Estimates, from a fitted model

# ML-estimated modulus of compression [GPa]; ML-estimated heat of formation [eV atom⁻¹]
lanthanum nickel phosphide (LaNi4P12) 135, -0.53
P63/mmc Ti2SeC 172, -1.21
copper manganese silver oxide (Cu0.9Mn0.1AgO2) 85, -0.56
IOTe 23.1, -0.60
molybdenum yttrium manganese nitride (Mo4Y2Mn3N3) 186, -0.65
intermetallic Mn3Nb 145, -0.13
cobalt ruthenium oxide (Co4Ru2O) (Fd-3m) 234, -0.22
P2PbO7 55, -2.01
gallium vanadium oxide (GaVO4) 111, -2.29
LaTeO3F 61, -2.72
V13Cu2 166, -0.01
ZnGeSb2 57, -0.08
Cs2Al3 21.5, -0.10
C2/m PtSiS3 32.6, -0.64
ZrCo5 170, -0.21
Cu2SiO4 96, -1.79